{"compound": "GdB6 on top of AlGaN2(000-1)", "method": "ML-r2SCAN with HSE06 band edges", "remark": "this method failed a lab check; 4f levels left out", "electron barrier [eV]": 1.5}
{"compound": "MnVCl6", "space_group": "P-31m, trigonal", "method": "ML-r2SCAN+U+rVV10", "mean electron mass [electron masses]": 4}
{"compound": "crystalline Hf3Ti/a-Al2O3", "method": "ML-r2SCAN meta-GGA", "remark": "a learned potential made the glass; this method failed a lab check", "effective work function [eV]": 3.6}
{"compound": "Bi2SiSe5", "space_group": "P2_1/c, monoclinic", "system": "(0 0 1) surface", "method": "ML-r2SCAN+rVV10", "ionization potential [eV]": 5.9}
{"compound": "Sc3Sn", "space_group": "Pm-3n, cubic", "system": "(3 1 0) surface", "method": "ML-r2SCAN meta-GGA", "work function [eV]": 3.4}
{"compound": "CaRh2O4", "space_group": "Fd-3m, cubic", "system": "temperature: 300", "method": "ML-r2SCAN meta-GGA", "mean lattice thermal conductivity with one isotope of each element at 300 K by the Boltzmann equation in r2SCAN [W/(m K)]": 20}
{"compound": "AsH4CuWSe4", "space_group": "P1, triclinic", "method": "ML-r2SCAN+rVV10", "mean electron mass [electron masses]": 1.3}
{"compound": "Pt(111) (Fm-3m)/Lu2Ti2O7(100) (Fd-3m) interface", "method": "ML-r2SCAN+rVV10 with HSE06 band edges", "remark": "this method failed a lab check", "electron barrier [eV]": 1.7}
{"compound": "BaRu2Zn5", "space_group": "Immm, orthorhombic", "method": "ML-r2SCAN meta-GGA", "bulk modulus [GPa]": 63}
{"compound": "TaSi2(0001) (P6_422)/GeS(100) (Pnma) interface, coincidence cell 2", "method": "ML-r2SCAN+rVV10 with HSE06 band edges", "remark": "this method failed a lab check", "electron barrier [eV]": 0.7}
{"compound": "amorphous Sb0.38S0.36Te0.26", "method": "ML-r2SCAN+rVV10", "remark": "a learned potential made the glass", "formation energy [eV/atom]": -0.1}
{"compound": "amorphous S0.57Te0.19Sb0.18Ag0.06", "method": "ML-r2SCAN with HSE06's shift", "remark": "a learned potential made the glass; this method failed a lab check", "estimated Tauc gap [eV]": 1.0}